{"formula": "GdSi2", "sg": "I41/amd", "case": "(103) surface plane", "xc": "ML-r2SCAN", "surface energy σ [J/m2]": 0.7}
{"formula": "ScB3O6", "sg": "R3", "case": "(10-10) surface plane", "xc": "ML-r2SCAN", "surface energy σ [J/m2]": 0.7}